compound, space group, system, functional, remark, result
ZnBePN3, Cc, "P vacancy, in the growth that favours it most", ML-r²SCAN with HSE06 band edges, further charges may be stable, defect formation energy with E_F halfway between the VBM and CBM 6.50 eV
Si2BP, P222_1, "B-on-P antisite, growth conditions giving the lowest defect formation energy", ML-r²SCAN+rVV10 with HSE06 band edges, further charges may be stable, defect formation energy with E_F halfway between the VBM and CBM 2.08 eV
Ba3Ga3NbSi2O14, P321, interstitial Na, "an ML model of the study of a defect (r²SCAN, against HSE06's band edges)", further charges may be stable, E_f(defect) at E_F = (E_V + E_C)/2 for the most favorable chemical potentials 0.25 eV
InGeAsSe, R3m, "As vacancy, in the growth that favours it most", ML-r²SCAN with HSE06 band edges, further charges may be stable, defect formation energy with E_F halfway between the VBM and CBM 1.69 eV
magnesium beryllium tin arsenide (MgBeSn2As4), I-4, Bi-for-Sn substitution, "an ML model of the study of a defect (r²SCAN+rVV10, against HSE06's band edges)", further charges may be stable, E_f(defect) at E_F = (E_V + E_C)/2 for the most favorable chemical potentials 1.22 eV
KSbS2, P2_1/c, "S-on-Sb antisite, growth conditions giving the lowest defect formation energy", ML-r²SCAN with HSE06 band edges, further charges may be stable, defect formation energy with E_F halfway between the VBM and CBM 0.78 eV
scandium aluminum fluoride (ScAlF6), R-3, "interstitial Al, growth conditions giving the lowest defect formation energy", ML-r²SCAN with HSE06 band edges, further charges may be stable, defect formation energy with E_F halfway between the VBM and CBM -1.17 eV
La4In2O9, P-3c1, "O vacancy, in the growth that favours it most", ML-r²SCAN with HSE06 band edges, further charges may be stable, defect formation energy with E_F halfway between the VBM and CBM 0.61 eV